# Approximate values from a learned model for materials that may not exist

We ran ML-r2SCAN+rVV10 on orthorhombic Ge₂AuMg [Cmcm, #63] and found that its ΔEf is -0.1 eV atom⁻¹.